# Predictions of a model fitted to DFT (not simulated directly)

* Mg2Se4Ti [Cm]: ML-HSE06 estimated electronic band gap 0.79 eV
* HfPbSe12Si3Tc [P1]: ML-HSE06 estimated electronic band gap 1.33 eV